Surrogate-model predictions

Task: estimate the ML-predicted r2SCAN+rVV10 result for PdAs2(100) on top of hexagonal Co(10-10).
Answer: work of separation 2.5 J/m²

Q: What does ML-predicted r2SCAN+rVV10 give for the V-terminated SrVO3(001)–CuPd(110) interface (remark: this method has passed no lab check, and failed one on pairs that react)?
A: The work of separation is 1.5 J/m².

Q: What does ML-predicted r2SCAN+rVV10 give for Nb2AlC(0001) on top of AlB2-type YSi2(10-11)?
A: The work of separation is 3.8 J/m².

Q: What does ML-predicted r2SCAN+rVV10 give for Hf5Si3(10-10) on top of BiAlO3(11-20) (remark: this method failed a lab check: work of separation)?
A: The work of separation is 4.1 J/m².

Task: estimate the ML-predicted r2SCAN+rVV10 result for MoP2(010) on top of KHgF3(100) (remark: this method failed a lab check: work of separation).
Answer: work of separation 1.5 J/m²

Q: What does ML-predicted r2SCAN+rVV10 give for cubic La(100) on top of TiRe(111)?
A: The work of separation is 3.8 J/m².

Q: What does ML-predicted r2SCAN+rVV10 give for Cmce LaOS(110) on P-3m1 La2O2S(0001)?
A: The work of separation is 0.8 J/m².

Task: estimate the ML-predicted r2SCAN+rVV10 result for HfSi(110) on top of Ba4As2O(001) (remark: this method failed a lab check: work of separation).
Answer: work of separation 1.3 J/m²

Q: What does ML-predicted r2SCAN+rVV10 give for Fm-3m Ba2MgWO6(100) on Cmme Pb2OClF(010)?
A: The work of separation is 0.5 J/m².

Q: What does ML-predicted r2SCAN+rVV10 give for Zr(0001) on top of WSi2(001)?
A: The work of separation is 4.4 J/m².

Task: estimate the ML-predicted r2SCAN+rVV10 result for tetragonal YSi2(001) on top of FePt(101).
Answer: work of separation 3.1 J/m²

Q: What does ML-predicted r2SCAN+rVV10 give for Ba2SnO4(001) on top of PbS(110)?
A: The work of separation is 0.5 J/m².

Task: estimate the ML-predicted r2SCAN+rVV10 result for β-W(100) on top of Pd7Se2(001).
Answer: work of separation 4.1 J/m²

Task: estimate the ML-predicted r2SCAN+rVV10 result for Ba2Nb5O9(001) on top of FeNi(001).
Answer: work of separation 2.2 J/m²

Task: estimate the ML-predicted r2SCAN+rVV10 result for the TiB(101)–Ti(0001) interface (remark: this method has passed no lab check, and failed one on pairs that react).
Answer: work of separation 5.2 J/m²

Q: What does ML-predicted r2SCAN+rVV10 give for C2/m NbTe2(20-1) on Pmn21 Cu2CdSiS4(010) (remark: this method failed a lab check: work of separation)?
A: The work of separation is 0.4 J/m².

Q: What does ML-predicted r2SCAN+rVV10 give for SrZnF4(001) on top of NiWO4(120)?
A: The work of separation is 1 J/m².

Q: What does ML-predicted r2SCAN+rVV10 give for YVO4(100) on top of Li3N(10-10)?
A: The work of separation is 0.7 J/m².

Q: What does ML-predicted r2SCAN+rVV10 give for TaN(11-20) (P-6m2) on top of ScNbO4(110) (remark: this method failed a lab check: work of separation)?
A: The work of separation is 2.7 J/m².

Q: What does ML-predicted r2SCAN+rVV10 give for TaRu(110) on top of Y2Ge2O7(100) (remark: this method failed a lab check: work of separation)?
A: The work of separation is 2.5 J/m².

Task: estimate the ML-predicted r2SCAN+rVV10 result for ThP(100) on top of LaAsTe(101) (remark: this method failed a lab check: work of separation).
Answer: work of separation 1 J/m²

Task: estimate the ML-predicted r2SCAN+rVV10 result for R-3m NaTmS2(10-14) on Im-3 IrP3(100).
Answer: work of separation 0.9 J/m²

Q: What does ML-predicted r2SCAN+rVV10 give for C2/m NbAs2(20-1) on Im-3m V(100)?
A: The work of separation is 3.8 J/m².

Task: estimate the ML-predicted r2SCAN+rVV10 result for NiAl(110) on top of Th(100).
Answer: work of separation 2.7 J/m²

Task: estimate the ML-predicted r2SCAN+rVV10 result for Pt2Si(112) on top of RuAl(110).
Answer: work of separation 3.6 J/m²

Task: estimate the ML-predicted r2SCAN+rVV10 result for Nb2Se(100) on top of PtSn(10-10).
Answer: work of separation 1.5 J/m²

Q: What does ML-predicted r2SCAN+rVV10 give for CaAg(010) on top of Zn(10-10)?
A: The work of separation is 1.6 J/m².

Task: estimate the ML-predicted r2SCAN+rVV10 result for LaMg(111) on top of Ta2O5(100) (remark: this method failed a lab check: work of separation).
Answer: work of separation 1.8 J/m²

Q: What does ML-predicted r2SCAN+rVV10 give for FeNi3(111) on top of IrSi(101)?
A: The work of separation is 4.1 J/m².

Task: estimate the ML-predicted r2SCAN+rVV10 result for Pm-3m FeCo(110) on Cmce Ga(111).
Answer: work of separation 3.5 J/m²

Task: estimate the ML-predicted r2SCAN+rVV10 result for Nb4N5(001) on top of CaO(100) (remark: this method failed a lab check: work of separation).
Answer: work of separation 1.3 J/m²

Task: estimate the ML-predicted r2SCAN+rVV10 result for WC(10-10) on top of MgO(100) (remark: this method failed a lab check: work of separation).
Answer: work of separation 1.2 J/m²